{"compound": "orthorhombic BaSc2Te4", "space_group": "Pnma, No. 62", "system": "Ba diffusion via vacancies, ion charge: 1, path: the easiest", "method": "ML-HSE06 on a learned potential's paths", "migration barrier [eV]": 1.19}
{"compound": "Ba3Sc2O5S", "space_group": "P4/mmm", "system": "O migration by the vacancy mechanism, charge: -2, path: the easiest", "method": "ML-r2SCAN on a learned potential's paths", "migration barrier [eV]": 0.62}
{"compound": "BaSr2Ti6O18", "space_group": "P-31m", "system": "Sr migration by the vacancy mechanism, charge: 2, path: the easiest", "method": "ML-r2SCAN on a learned potential's paths", "migration barrier [eV]": 2.11}
{"compound": "monoclinic Y2Nb4In3N3", "space_group": "C2/c, No. 15", "system": "Nb diffusion via vacancies, path: the easiest", "method": "ML-r2SCAN on a learned potential's paths", "migration barrier [eV]": 3.50}
{"compound": "rhombohedral SnNi4O8", "space_group": "R-3m, No. 166", "system": "O diffusion via vacancies, ion charge: -2, path: the easiest", "method": "ML-r2SCAN+U on a learned potential's paths", "migration barrier [eV]": 1.65}
{"compound": "kagome CoSn", "system": "Co diffusion via vacancies, path: the easiest", "method": "ML-r2SCAN on a learned potential's paths", "migration barrier [eV]": 1.70}
{"compound": "RhZn2", "space_group": "C2/c", "system": "Zn migration by the interstitial mechanism, path: the easiest", "method": "ML-r2SCAN on a learned potential's paths", "migration barrier [eV]": 0.23}
{"compound": "Mg4InGaO7", "space_group": "P63/mmc", "system": "Mg migration by the vacancy mechanism, charge: 2, path: the easiest", "method": "ML-HSE06 on a learned potential's paths", "migration barrier [eV]": 1.35}
{"compound": "RuPd3", "space_group": "I4/mmm", "system": "Pd migration by the vacancy mechanism, path: the easiest", "method": "ML-r2SCAN on a learned potential's paths", "migration barrier [eV]": 1.06}
{"compound": "BaIrIn4", "space_group": "Pmma", "system": "Ba migration by the vacancy mechanism, path: the easiest", "method": "ML-r2SCAN on a learned potential's paths", "migration barrier [eV]": 1.77}
{"compound": "TiTaN3", "space_group": "Ibca", "system": "N migration by the vacancy mechanism, charge: -3, path: the easiest", "method": "ML-r2SCAN on a learned potential's paths", "migration barrier [eV]": 1.62}
{"compound": "orthorhombic Hf2WN", "space_group": "Immm, No. 71", "system": "N interstitial migration, path: the easiest", "method": "ML-r2SCAN on a learned potential's paths", "migration barrier [eV]": 1.80}
{"compound": "CaTa2O6", "space_group": "C2/m", "system": "Ca migration by the interstitial mechanism, charge: 2, path: the easiest", "method": "ML-r2SCAN+rVV10 on a learned potential's paths", "migration barrier [eV]": 1.78}
{"compound": "monoclinic NiAu2InO6", "space_group": "C2/c, No. 15", "system": "Au diffusion via vacancies, ion charge: 2, path: the easiest", "method": "ML-HSE06 on a learned potential's paths", "migration barrier [eV]": 1.86}
{"compound": "tetragonal CuZn2GaS4", "space_group": "I-4, No. 82", "system": "Ga interstitial migration, ion charge: 1, path: the easiest", "method": "ML-r2SCAN on a learned potential's paths", "migration barrier [eV]": 0.79}
{"compound": "BaCe2(SO3)4", "space_group": "P-1", "system": "Ba migration by the vacancy mechanism, charge: 2, path: the easiest", "method": "ML-HSE06 on a learned potential's paths", "migration barrier [eV]": 1.57}
{"compound": "hexagonal Tl3BO3", "space_group": "P63/m, No. 176", "system": "O diffusion via vacancies, ion charge: -2, path: the easiest", "method": "ML-HSE06 on a learned potential's paths", "migration barrier [eV]": 0.67}
{"compound": "hexagonal Cu2O2", "space_group": "P63/mmc, No. 194", "system": "Cu interstitial migration, ion charge: 1, path: the easiest", "method": "ML-HSE06 on a learned potential's paths", "migration barrier [eV]": 0.37}
{"compound": "tetragonal ZnSnP2", "space_group": "I-42d, No. 122", "system": "Zn diffusion via vacancies, ion charge: 2, path: the easiest", "method": "ML-HSE06 on a learned potential's paths", "migration barrier [eV]": 1.79}
{"compound": "tetragonal Tl2PtBr4", "space_group": "P4/mmm, No. 123", "system": "Tl interstitial migration, ion charge: 1, path: the easiest", "method": "ML-HSE06 on a learned potential's paths", "migration barrier [eV]": 0.44}
{"compound": "monoclinic Cd2ZnTe3", "space_group": "Cc, No. 9", "system": "Zn diffusion via vacancies, ion charge: 1, path: the easiest", "method": "ML-r2SCAN+rVV10 on a learned potential's paths", "migration barrier [eV]": 1.22}
{"compound": "cubic BiHf2", "space_group": "Fm-3m, No. 225", "system": "Hf interstitial migration, path: the easiest", "method": "ML-r2SCAN on a learned potential's paths", "migration barrier [eV]": 0.64}
{"compound": "triclinic HgIn2Te3Se", "space_group": "P1, No. 1", "system": "Hg diffusion via vacancies, ion charge: 2, path: the easiest", "method": "ML-r2SCAN on a learned potential's paths", "migration barrier [eV]": 1.13}
{"compound": "MgBi2Nb2O9", "space_group": "Cmc21", "system": "Mg migration by the vacancy mechanism, charge: 2, path: the easiest", "method": "ML-r2SCAN on a learned potential's paths", "migration barrier [eV]": 2.88}